These calculated values have been blurred a little, so none is exact.

With the approximate r2SCAN+rVV10 with HSE06 band edges functional, the conduction-band edge of the top layer above that of the bottom layer for a GaSe/HfSeS heterobilayer works out to about 1.35 eV.
In this work, the binding energy Eb (positive means attraction) for (N_O–Ti_Hf)⁺ from N_O⁺ + Ti_Hf⁰ for a N–Ti defect pair (N_O–Ti_Hf) in ordered Hf₀.₅Zr₀.₅O₂ (Pc, chemically ordered alloy) at the approximate HSE level is 0.77 eV.
The approximate r²SCAN data give the rigid work of separation for CrPt on a-ZrO₂ (remark: a learned potential made the glass) as 2.7 J/m^2.
Approximate HSE predicts the binding energy Eb (positive means attraction) for neutral defects for P on Ge's site next to interstitial O in diamond-cubic Ge (Fd-3m) to be 0.9 eV.
With approximate HSE06 with spin–orbit coupling, the valence-band edge of the first layer above that of the second layer for the InAsP (P content 12.5%)/InGaAs (In content 25%) heterojunction, coherently strained to (001)-oriented InP is about -0.21 eV.
Approximate r2SCAN+rVV10 with HSE06 band edges | the cubic Si(110)/cubic Gd₂O₃(110) heterojunction (remark: 4f levels left out) | conduction-band edge of the film above that of the substrate | about -0.71 eV
In this work, the metastable transition level ε(+/0) measured from the VBM for a P–F defect pair (P_N–Fᵢ) in wurtzite GaN at the approximate HSE level is 1.80 eV.
Note that the approximate HSE binding energy Eb (positive means attraction) for neutral defects for a P–vacancy defect pair (P_Si–V_N) in β-Si₃N₄ (remark: P_Si–v_N can rearrange into a lower defect) is 4.3 eV.
Approximate r²SCAN | Zn hopping between interstitial positions in bulk 2H-WSe₂ (P6₃/mmc, neutral) | 3D migration energy Em (upper bound) | 3.8 eV
The approximate r²SCAN value of the partitioning energy (bulk Al₀.₅Ga₀.₅As minus bulk GaAs) for Bi substituting for As at the Al₀.₅Ga₀.₅As/GaAs(001) heterointerface (incorporated dose: 1.56x10^14 at/cm2) is about 0.14 eV.
Q: What is the approximate HSE energy barrier for three-dimensional migration for Sn hopping between interstitial positions in diamond-cubic Si (Fd3̄m, neutral) (remark: In r2SCAN a form with the displaced host atom further from the guest, or the host further rearranged, lies up to 0.1 eV below the lowest compact form)? A: 1.0 eV.
Based on approximate HSE, the binding energy Eb (positive means attraction) for (C_O–Ca_Al)²⁺ from C_O³⁺ + Ca_Al⁻ for C on O's site next to Ca on Al's site in alpha-Al2O3 (R-3c) (remark: the host may rearrange around C_O–Ca_Al(+2)) is estimated at 2.64 eV.
For Sb2Te3 on MgPSe3 (remark: this method failed a lab check: barrier for holes), the approximate r2SCAN+rVV10 with HSE06 band edges valence-band edge of the bottom layer above that of the top layer is about -1.41 eV.
What does approximate r²SCAN give for the 3D migration energy Em (upper bound) of Li hopping between interstitial positions in orthorhombic YF₃ (Pnma, +1 charge state)? about 1.26 eV.
With approximate HSE, the binding energy Eb (positive means attraction) for neutral defects for a B–N defect pair (B_Ge–N_Ge) in diamond-cubic Ge (Fd3̄m) is about 0.44 eV.
Our approximate HSE estimate of the interface segregation energy E_seg with respect to bulk Ge for substitutional C on Ge or Si sites at the Si₀.₅Ge₀.₅/Ge(001) interface (incorporated dose: 1.55x10^14 at/cm2) (remark: the alloy is an ordered stand-in) is about -0.17 eV.
